Machine-learning estimates, not calculations

Q: What does ML-estimated r2SCAN+rVV10 give for Fm-3m TiN(100) on R32 Ni3Se2(10-11)?
A: The work of separation is 1.3 J/m².

Task: estimate the ML-estimated r2SCAN+rVV10 result for a film of Pb(001) on B-terminated YB2(0001) (remark: this method has passed no lab check, and failed one on pairs that react).
Answer: work of separation 2.2 J/m²

Task: estimate the ML-estimated r2SCAN+rVV10 result for the LuRh2(110) (Fd-3m)/MgSe2(110) (Pa-3) interface (remark: this method failed a lab check: work of separation).
Answer: work of separation 2.67 J/m²

Q: What does ML-estimated r2SCAN+rVV10 give for P-6m2 LiPd(0001) on Fm-3m Cu(111)?
A: The work of separation is 3.03 J/m².

Q: What does ML-estimated r2SCAN+rVV10 give for the NbRh3(110) (Pm-3m)/K3Bi(0001) (P6_3/mmc) interface (remark: this method failed a lab check: work of separation)?
A: The work of separation is 1.61 J/m².

Q: What does ML-estimated r2SCAN+rVV10 give for the SrV2O6(100) (Pnma)/Bi2GeTe4(0001) (R-3m) interface?
A: The work of separation is 0.25 J/m².

Task: estimate the ML-estimated r2SCAN+rVV10 result for the LuIr2(100) (Fd-3m)/YSi(010) (Cmcm) interface.
Answer: work of separation 2.99 J/m²

Q: What does ML-estimated r2SCAN+rVV10 give for the HfSi(001) (Pnma)/MgTe(10-10) (P6_3mc) interface (remark: this method failed a lab check: work of separation)?
A: The work of separation is 0.87 J/m².

Q: What does ML-estimated r2SCAN+rVV10 give for Fm-3m PtIn2(110) on P6/mmm TiB2(0001)?
A: The work of separation is 3.6 J/m².

Q: What does ML-estimated r2SCAN+rVV10 give for the YNiSb(110) (F-43m)/VFeSb(110) (F-43m) interface?
A: The work of separation is 2.31 J/m².

Q: What does ML-estimated r2SCAN+rVV10 give for Fm-3m Co(100) on C2/m Sr2Ru3O10(10-1)?
A: The work of separation is 3.15 J/m².

Q: What does ML-estimated r2SCAN+rVV10 give for Pm-3n V3Si(110) on Pm-3m TlCl(110) (remark: this method failed a lab check: work of separation)?
A: The work of separation is 1.55 J/m².

Q: What does ML-estimated r2SCAN+rVV10 give for the Ti(0001) (P6_3/mmc)/Al6Ge5(10-11) (R-3c) interface (remark: this method failed a lab check: work of separation)?
A: The work of separation is 3.4 J/m².

Q: What does ML-estimated r2SCAN+rVV10 give for the NbGe2(0001) (P6_222)/ZrH2(112) (I4/mmm) interface?
A: The work of separation is 2.59 J/m².

Q: What does ML-estimated r2SCAN+rVV10 give for the NdGa2(10-12) (P6/mmm)/YSb(100) (Fm-3m) interface?
A: The work of separation is 1.49 J/m².

Task: estimate the ML-estimated r2SCAN+rVV10 result for the NdHg(100) (Pm-3m)/Th(100) (Fm-3m) interface.
Answer: work of separation 2.09 J/m²